C3Na3O9Y in Ama2, no. 40 / ML-r²SCAN and HSE06 / static dielectric constant: 7
gadolinium cerium niobium oxide GdCeNbO6 in P312, no. 149 / ML-PBE0 / static dielectric constant: 36
B2Br2O5Sr3 in I4/mmm, no. 139 / ML-r²SCAN+U and HSE06 / static dielectric constant: 9
barium antimonide BaSb2 in P21/c, no. 14 / ML-HSEsol / static dielectric constant: 20